A fitted model's guesses for materials that may not exist.

With ML-r²SCAN, we obtain for a (201)-oriented surface of orthorhombic lanthanum oxyhydride (space group Pnma) a γ_surf of 0.8 J/m².
Calculations on KUCl3 (space group P1) with ML-HSE06 yield an estimated Eg of 1.1 eV.
With ML-r2SCAN+rVV10 with HSE06 band edges, we obtain for P-3m1 HfS2(0001) deposited on P3221 SiO2(10-10) a band offset VBM(HfS2) − VBM(SiO2) of 3.2 eV.
Calculations on glassy La19.9Si16.7Ti3.2O40.9N19.2 with ML-r²SCAN (remark: a learned potential made the glass) yield an estimated bandgap energy with band tails included of 2.8 eV.
With ML-HSE06 + SOC, we obtain for GaN/GaAs on ZnO(10−10) (remark: this method failed a lab check) a band offset VBM(GaN) − VBM(GaAs) of -0.9 eV.
Calculations on a (101)-oriented surface of tetragonal Sc3Ag3TeSe2S3 (space group P4/nmm) with ML-r²SCAN yield an ionization potential of 5.1 eV.
Calculations on InAs0.5P0.5/In0.25Al0.0625Ga0.6875As on GaAs0.6875Sb0.3125(001) with ML-HSE06 + SOC (remark: this method failed a lab check) yield a band offset VBM(InAs0.5P0.5) − VBM(In0.25Al0.0625Ga0.6875As) of 0.0 eV.
With ML-HSE06, we obtain for Sr5Co2N4 (space group P4/ncc) an electronic dielectric constant of 6.0.
With ML-r2SCAN+rVV10, we obtain for P4/mmm TiAl(110) deposited on Pmc21 ScAlN2(110) [wurtzite (10-10)] (remark: this method failed a lab check) an ideal work of separation of 2.3 J/m².
With ML-r²SCAN, we obtain for the interface between ScRe2 and InGaAs2(110) a γ_int of 0.3 J/m².
With ML-r²SCAN, we obtain for the interface between Ni5Ga3 and GaP(100) a γ_int of 1.0 J/m².
With ML-r²SCAN, we obtain for a (001)-oriented surface of tetragonal Hf2Hg4Zn (space group P4/mmm) a γ_surf of 0.7 J/m².
With ML-r²SCAN, we obtain for orthorhombic strontium zinc oxysulfide (space group Cmc21) a K0 of 68 GPa.
Calculations on glassy Ta12Ti9.4Ga6.8Sn4.2O67.5 with ML-r2SCAN+rVV10 (remark: a learned potential made the glass) yield a formation energy E_f of -2.8 eV/atom.
Calculations on glassy W16Ti12O72 with ML-r2SCAN+rVV10 (remark: a learned potential made the glass) yield a modulus of elasticity of 53 GPa.
With ML-r²SCAN, we obtain for TiSc2Cu (space group P4/mmm) a ħω_p of 3.0 eV.